Machine-learning estimates, not calculations

- GeO2 (P3121), Fe migration by the interstitial mechanism, α-quartz, charge +1: ML-estimated r²SCAN migration barrier 0.25 eV
- cubic diamond (C), (Si_C–Ga_C) defect complex: estimated HSE pairing energy for Ga_C• + Si_C× -> (Ga_C–Si_C)• (> 0 is attractive) 1.22 eV
- alpha-Al₂O₃, (Cuᵢ–C_O) defect complex: ML-HSE pairing energy for Fermi level at the valence band maximum (> 0 is attractive) -4.95 eV
- h-BN (P63/mmc), Cu on B's site next to Nb on B's site: estimated HSE pairing energy for neutral defects (> 0 is attractive) 4.15 eV
- cubic Sc₂O₃, (Cᵢ–Beᵢ) defect complex: surrogate HSE pairing energy for Beᵢ•• + Cᵢ•••• -> (Beᵢ–Cᵢ)•••••• (> 0 is attractive) -1.56 eV
- 3C-SiC, (Liᵢ–P_Si) defect complex: surrogate HSE pairing energy for P_Si• + Liᵢ• -> (P_Si–Liᵢ)•• (> 0 is attractive) -0.53 eV
- ordered Hf₀.₅Zr₀.₅O₂ (Pc, No. 7), (Ta_Zr–Mg_Hf) defect complex, an ordered alloy: estimated HSE (remark: shallow levels aren't counted) (1+/1-) CTL above the VBM 0.94 eV
- zinc-blende GaAs (F4̄3m, No. 216), diffusion of the Cl_As-V_As complex, q = +3: ML-estimated r²SCAN migration barrier 2.33 eV
- rhombohedral LaAlO₃ (R3̄c, No. 167), (Ta_La–Sr_La) defect complex: ML-predicted HSE (remark: shallow levels aren't counted) (0/1-) CTL above the VBM 4.65 eV
- wurtzite AlN (P6₃mc, No. 186), (Ge_Al–Cl_N) defect complex: ML-HSE pairing energy for Fermi level at the conduction band minimum (> 0 is attractive) 1.62 eV
- Si-I, (Nᵢ–Au_Si) defect complex: ML-predicted HSE pairing energy for Au_Si′ + Nᵢ× -> (Au_Si–Nᵢ)′ (> 0 is attractive) 1.41 eV
- monoclinic ZrO₂ (P2₁/c, No. 14), Fe hopping between interstitial positions, q = +4: ML-predicted HSE migration barrier 2.74 eV